Surrogate-model predictions

Ac(111) on a SrS2(112) substrate was studied in ML-estimated r²SCAN+rVV10 (remark: this method failed a lab check: work of separation), where its interface separation energy equals 2.4 J/m^2.

ZrSi2(021) on a NdCd(110) substrate was studied in ML-estimated r²SCAN+rVV10, where its interface separation energy equals 2.29 J/m^2.

Within ML-estimated r²SCAN+rVV10, Al(111) on a Rb2PtC2(10-10) substrate (remark: this method failed a lab check: work of separation) is found to have an interface separation energy of 0.38 J/m^2.

Within ML-estimated r²SCAN+rVV10, BaTi2O5(10-1) on a LaCuOSe(100) substrate is found to have an interface separation energy of 1.52 J/m^2.